Machine-learning estimates.

ML-HSE06+SOC run on Ga0.625In0.375As/AlAs heterojunction (substrate: Ge(110)) finished: estimated first layer's gap = 0.84 eV
ML-HSE06+SOC run on Ga0.625In0.375As/Al0.8125In0.1875P heterojunction (substrate: GaAs(001)) finished: estimated first layer's gap = 0.82 eV
ML-HSE06+SOC run on Si0.71875Ge0.28125/AlP on Si(110) finished: estimated first layer's gap = 0.91 eV
ML-HSE06+SOC run on Hg0.5Zn0.5S0.3125Se0.6875/AlSb heterojunction (substrate: InP(110)) finished: estimated first layer's gap = 0.98 eV